Ba₆Ca₆Ni₃Pt₃Au₂ (space group P1̄, #2) by ML-DFT-r2SCAN -> formation energy from the elements -0.5 eV/atom
SrFeScO₄ (space group P2₁/m, #11) by ML-r²SCAN+U -> formation energy from the elements -2.9 eV/atom